Estimated by a model fitted to DFT

{"compound": "Si", "system": "Zn(Si)–Mn(i)", "method": "ML-predicted HSE06", "remark": "shallow levels aren't counted", "transition level above valence band (+1/0) [eV]": 0.43}
{"compound": "AlN", "system": "As(Al)–Li(Al)", "method": "ML-HSE06", "remark": "shallow levels aren't counted", "transition level above valence band (+1/0) [eV]": 0.92}
{"compound": "2H-MoS2", "space_group": "P63/mmc", "system": "interstitial H next to interstitial O", "method": "ML-predicted HSE06", "binding energy (positive if they attract) (H_i(0) + O_i(0) → H_i–O_i(0)) [eV]": 0.31}
{"compound": "CoSi2", "space_group": "Fm-3m, no. 225", "system": "vacancy-assisted diffusion of substitutional Br on Si sites, fluorite-type", "method": "ML-estimated r²SCAN", "migration barrier [eV]": 1.94}
{"compound": "ferroelectric orthorhombic HfO2", "system": "Na(Hf)–Sr(Hf)", "method": "ML-HSE06", "binding energy (positive if they attract) (Fermi level at mid-gap) [eV]": -0.81}
{"compound": "alpha-quartz SiO2", "system": "P(O)–V(O)", "method": "ML-estimated HSE06", "binding energy (positive if they attract) (P_O(0) + v_O(+2) → P_O–v_O(+2)) [eV]": 1.57}
{"compound": "MgO", "system": "F(O)–P(Mg)", "method": "ML-estimated HSE06", "binding energy (positive if they attract) (F_O(+1) + P_Mg(-1) → F_O–P_Mg(0)) [eV]": 1.26}
{"compound": "HfSiO4", "space_group": "I41/amd, no. 141", "system": "Cd(i) diffusion, zircon-type, q=+1", "method": "ML-r²SCAN", "migration barrier [eV]": 0.16}
{"compound": "h-BN", "system": "In(B)–Si(B)", "method": "ML-HSE06", "binding energy (positive if they attract) (between neutral defects) [eV]": 0.49}
{"compound": "cubic diamond (C)", "system": "Al(C)–Te(C)", "method": "ML-estimated HSE06", "remark": "shallow levels aren't counted", "transition level above valence band (+1/0) [eV]": 4.21}
{"compound": "tetragonal SrTiO3", "space_group": "I4/mcm", "system": "Ca on Sr's site next to Cd on Ti's site", "method": "ML-estimated HSE06", "remark": "shallow levels aren't counted", "transition level below conduction band (+1/0) [eV]": 2.97}
{"compound": "SiC", "space_group": "P63mc", "system": "N migration by the interstitial mechanism, 4H, charge +3", "method": "ML-predicted HSE06", "migration barrier [eV]": 1.89}
{"compound": "rutile TiO2", "system": "Be(Ti)–Ca(Ti)", "method": "ML-estimated HSE06", "binding energy (positive if they attract) (Fermi level at mid-gap) [eV]": -0.01}
{"compound": "CdTe", "space_group": "F-43m", "system": "Be migration by the vacancy mechanism, zinc-blende, on Cd's site, paired with a vacancy of Cd, charge -2", "method": "ML-estimated HSE06", "migration barrier [eV]": 1.45}
{"compound": "SnO", "space_group": "P4/nmm, no. 129", "system": "Fe(i) diffusion, tetragonal, q=+2", "method": "surrogate r²SCAN", "migration barrier [eV]": 0.54}
{"compound": "wurtzite ZnO", "space_group": "P63mc", "system": "C on Zn's site next to interstitial Be", "method": "surrogate HSE06", "binding energy (positive if they attract) (C_Zn(+2) + Be_i(+2) → C_Zn–Be_i(+4)) [eV]": -0.63}
{"compound": "ZnGaInO4", "space_group": "P2/m, no. 10", "system": "Sr(In)–H(i), an ordered alloy", "method": "surrogate HSE06", "binding energy (positive if they attract) (Sr_In(0) + H_i(+1) → Sr_In–H_i(+1)) [eV]": 0.38}
{"compound": "GaAs", "system": "Se(As)–Be(i)", "method": "ML-HSE06", "binding energy (positive if they attract) (Se_As(+1) + Be_i(+2) → Se_As–Be_i(+3)) [eV]": -0.87}
{"compound": "wurtzite BeO", "space_group": "P63mc, no. 186", "system": "Hf(Be)–N(i)", "method": "ML-HSE06", "binding energy (positive if they attract) (Hf_Be(+2) + N_i(+2) → Hf_Be–N_i(+4)) [eV]": -2.52}
{"compound": "SnO2", "space_group": "P42/mnm, no. 136", "system": "Pd(i) diffusion, rutile, q=0", "method": "ML-estimated r²SCAN", "migration barrier [eV]": 0.37}
{"compound": "bixbyite In2O3", "space_group": "Ia-3, no. 206", "system": "Ca(In)–Ta(In)", "method": "ML-predicted HSE06", "binding energy (positive if they attract) (Ca_In(0) + Ta_In(+2) → Ca_In–Ta_In(+2)) [eV]": 0.42}
{"compound": "sinoite (Si2N2O)", "system": "La(Si)–N(O)", "method": "ML-predicted HSE06", "remark": "shallow levels aren't counted", "transition level above valence band (+3/+2) [eV]": 0.38}
{"compound": "Al2O3", "space_group": "R-3c", "system": "Li migration by the vacancy mechanism, corundum, on Al's site, paired with a vacancy of Al, charge -5", "method": "estimated HSE06", "migration barrier [eV]": 2.16}
{"compound": "monoclinic Ga2O3", "system": "Cu(i)–O(i)", "method": "ML-HSE06", "binding energy (positive if they attract) (Fermi level at mid-gap) [eV]": 0.36}
{"compound": "GaN", "system": "Ge(Ga)–Mn(Ga)", "method": "surrogate HSE06", "remark": "shallow levels aren't counted", "transition level above valence band (+1/0) [eV]": 1.17}
{"compound": "baddeleyite (ZrO2)", "system": "Sr(Zr)–Zn(Zr)", "method": "ML-predicted HSE06", "binding energy (positive if they attract) (Sr_Zr(-2) + Zn_Zr(-2) → Sr_Zr–Zn_Zr(-4)) [eV]": -0.39}
{"compound": "ZnSe", "system": "Au(i) diffusion, q=+1", "method": "estimated r²SCAN", "migration barrier [eV]": 0.45}
{"compound": "zinc-blende GaP", "space_group": "F-43m", "system": "interstitial Mn next to interstitial Na", "method": "ML-HSE06", "remark": "shallow levels aren't counted", "transition level below conduction band (+3/+2) [eV]": 2.17}
{"compound": "Ge", "system": "Bi(Ge)–Ti(Ge)", "method": "ML-estimated HSE06", "binding energy (positive if they attract) (Bi_Ge(+1) + Ti_Ge(0) → Bi_Ge–Ti_Ge(+1)) [eV]": 0.14}
{"compound": "rutile GeO2", "space_group": "P42/mnm", "system": "Si on Ge's site next to interstitial Cu", "method": "ML-predicted HSE06", "remark": "shallow levels aren't counted", "transition level above valence band (+3/+2) [eV]": 0.14}
{"compound": "GaSb", "system": "B(Ga)–C(Ga)", "method": "ML-predicted HSE06", "remark": "shallow levels aren't counted", "transition level above valence band (+1/-1) [eV]": 0.61}
{"compound": "hexagonal La2O3", "system": "C(O)–Sn(La)", "method": "ML-HSE06", "binding energy (positive if they attract) (C_O(+4) + Sn_La(+1) → C_O–Sn_La(+5)) [eV]": 1.19}